compound & theory & remark & work per unit area to separate the interface into two free surfaces [J/m2] \\
\hline
In(001) on a SnO(001) substrate & ML-r2SCAN+rVV10 & this method failed a lab check & 0.41 \\